## La₃MoS₆ (P6₃/m)
ML-r2SCAN+rVV10 results
hole mass: 2.6 m_e

## AlₓGa₁₋ₓP (x = 0.5625)/Al₀.₈₇₅Ga₀.₁₂₅As₀.₂₅P₀.₇₅ interface, strained to GaAs (110)
ML-HSE06 + SOC results
remark: this method failed a lab check
electron barrier from the first layer into the second: -0.1 eV